{"compound": "TlAgCdTe3", "space_group": "Cm, No. 8", "method": "ML-r2SCAN+rVV10, quasi-harmonic to first order", "r2SCAN-calculated average linear thermal expansivity at room temperature [ppm/K]": 5}
{"compound": "(100)-oriented Sr5Si2N6 surface", "space_group": "C2/c, No. 15", "system": "from the bulk band edges", "method": "ML-HSE", "ionization potential [eV]": 2.2}
{"compound": "fischesserite Ag3AuSe2", "system": "Ni-for-Ag substitution (NiAg)", "method": "ML-DD-RSH-CAM", "remark": "further charges may be stable", "charge-state transition level (+/0) referenced to the VBM [eV]": 0.8}
{"compound": "amorphous B2O3/InSb", "method": "ML-r2SCAN with hybrid band edges", "remark": "a learned potential made the glass; this method failed a lab check", "CBO (B2O3 relative to InSb) [eV]": 5.1}